Within ML-HSE06, the (131) surface of Ag2NO3F (C2/c) (from the bulk band edges) is found to have an ionization potential of 7.11 eV.

Within ML-r2SCAN with hybrid band edges, the Si₀.₆Ba₀.₄O₁.₆/Si insulator-semiconductor interface (remark: a learned potential made the glass; this method failed a lab check) is found to have a CBO (insulator relative to the semiconductor) of 2.07 eV.

A dilute Mn solute in W (Pm-3n) was studied in ML-r2SCAN, where its enthalpy of solution from the pure element equals 0.48 eV.

the LaZn₅(101̄0) [P6/mmm]/Nb₃B₂(100) [P4/mbm] interface was studied in ML-r2SCAN+rVV10 (remark: this method failed a lab check), where its work of separation W_sep equals 3.77 J/m².

Substitutional Pm on the Mo site (Pm_Mo) in MoSe₂ (R3m, rhombohedral) was studied in ML-DD-RSH-CAM (remark: further charges may be stable; 4f levels left out), where its acceptor ionization energy (-1/0) equals 0.17 eV.

Al₀.₂₅In₀.₇₅As/Al₀.₉₃₇₅In₀.₀₆₂₅As on GaAs(110) was studied in ML-HSE06 with spin–orbit coupling (remark: this method failed a lab check), where its CBO (second layer relative to the first layer) equals 0.38 eV.

NbFe₄La (F4̄3m, cubic) was studied in ML-r2SCAN, where its ħω_p equals 2.81 eV.

Within ML-r2SCAN, the (110) surface plane of Sc₂SiP (I4₁/amd, tetragonal) is found to have a specific surface energy of 0.95 J/m².